Surrogate-model predictions

Fm-3m Li2Se(111) covered by P4/mmm MnPd(101)
functional: ML-predicted r2SCAN+rVV10
remark: this method failed a lab check: work of separation
ideal work of separation (W_sep): 0.98 J/m2